# A fitted model's guesses for possibly hypothetical materials (not simulated directly)

According to ML-r2SCAN shifted to the HSE06 gap, EuH2V2O7 (C2/c, No. 15) has a zero-frequency electronic refractive index of 2.19.

According to ML-r2SCAN+rVV10 shifted to the HSE06 gap, Rb5AgO2Se (P4/mmm) has a zero-frequency electronic refractive index of 1.77.

According to ML-r2SCAN+rVV10 shifted to the HSE06 gap, C7H7GaNO6 (C2/c, No. 15) has a zero-frequency electronic refractive index of 1.68.

At the ML-r2SCAN shifted to the HSE06 gap level, Sr(OH)F (Pmn21) shows a zero-frequency electronic refractive index of 1.524.

According to ML-r2SCAN shifted to the HSE06 gap + spin-orbit coupling, the potassium lithium thallium chloride K6LiTlCl8 (P2_12_12_1, No. 19) has a zero-frequency electronic refractive index of 1.65.

According to ML-r2SCAN+rVV10 shifted to the HSE06 gap, the lithium rubidium zinc sulfide LiRbZnS2 (C2/m, No. 12) has a zero-frequency electronic refractive index of 2.03.

At the ML-r2SCAN shifted to the HSE06 gap level, the sodium lead uranium sulfide Na3Pb2US6 (C2/m, No. 12) shows a zero-frequency electronic refractive index of 2.51.

At the ML-r2SCAN shifted to the HSE06 gap level, the lanthanum gallium fluoride LaGaF (R-3m, No. 166) shows a zero-frequency electronic refractive index of 3.86.

According to ML-r2SCAN shifted to the HSE06 gap + spin-orbit coupling, Rb2Sr2CdBi2 (R-3m) has a zero-frequency electronic refractive index of 3.05.

At the ML-r2SCAN shifted to the HSE06 gap + spin-orbit coupling level, Ba3BiPW2O13 (C2/c) shows a zero-frequency electronic refractive index of 1.96.

According to ML-r2SCAN shifted to the HSE06 gap, BaS3O10 (P2_1/c, No. 14) has a zero-frequency electronic refractive index of 1.581.

According to ML-r2SCAN shifted to the HSE06 gap, Ca3Lu2Ge3O12 (Ia-3d) has a zero-frequency electronic refractive index of 1.81.

According to ML-r2SCAN+rVV10 shifted to the HSE06 gap, SrSe2F10 (C2/c, No. 15) has a zero-frequency electronic refractive index of 1.63.

According to ML-r2SCAN shifted to the HSE06 gap + spin-orbit coupling, FrMgAlF6 (Imma) has a zero-frequency electronic refractive index of 1.455.

At the ML-r2SCAN+U shifted to the HSE06 gap level, the sodium vanadium thorium oxide NaV2ThO8 (I-4m2, No. 119) shows a zero-frequency electronic refractive index of 2.02.

According to ML-r2SCAN shifted to the HSE06 gap, the thallium copper calcium fluoride Tl2CuCaF6 (P3m1, No. 156) has a zero-frequency electronic refractive index of 1.68.

According to ML-r2SCAN shifted to the HSE06 gap, Rb3CsTl2H6 (P-3m1) has a zero-frequency electronic refractive index of 2.02.

At the ML-r2SCAN+rVV10 shifted to the HSE06 gap level, TaSeI3 (P-42_1m, No. 113) shows a zero-frequency electronic refractive index of 2.61.

According to ML-r2SCAN+U+rVV10 shifted to the HSE06 gap, MnHfBr6 (P-31c) has a zero-frequency electronic refractive index of 2.01.

According to ML-r2SCAN+rVV10 shifted to the HSE06 gap, TlCdSbCl3F3 (C2, No. 5) has a zero-frequency electronic refractive index of 1.87.

At the ML-r2SCAN shifted to the HSE06 gap level, the sodium hafnium sulfide Na4Hf3S8 (R-3m, No. 166) shows a zero-frequency electronic refractive index of 2.39.

According to ML-r2SCAN shifted to the HSE06 gap, sodium yttrium tetrafluoride (NaYF4) (I4_1/a, No. 88) has a zero-frequency electronic refractive index of 1.464.

According to ML-r2SCAN shifted to the HSE06 gap, the rubidium lead titanium oxide Rb2PbTiO4 (R3m, No. 160) has a zero-frequency electronic refractive index of 1.86.

According to ML-r2SCAN+rVV10 shifted to the HSE06 gap, Sb4Te5Br2 (P2_1/c, No. 14) has a zero-frequency electronic refractive index of 3.80.